ML-r²SCAN on a learned potential's paths gives Ta migration by the vacancy mechanism in TaIr5 [Cmmm] (path: the easiest) a barrier height for migration of 3.2 eV.
ML-HSE06 on a learned potential's paths gives potassium vacancy diffusion in rhombohedral KScO2 [R-3m] (ion charge: 2, path: the easiest) a barrier height for migration of 0.4 eV.
ML-r²SCAN on a learned potential's paths gives oxygen vacancy diffusion in rhombohedral GaAlO3 [R32] (ion charge: -2, path: the easiest) a barrier height for migration of 1.6 eV.
ML-HSE06 on a learned potential's paths predicts that aluminum interstitial migration in orthorhombic HgAlSiO4(OH) [Pnma] (ion charge: 1, path: the easiest) has a barrier height for migration of 1.3 eV.